Surrogate-model predictions for known or invented materials.

sodium magnesium arsenide Na₂MgAs₂ (space group #127), (211) surface
functional: ML-r²SCAN
work function Φ: 3.51 eV

ScBi2 (space group Imma), (001) surface
functional: ML-r²SCAN
work function Φ: 4.27 eV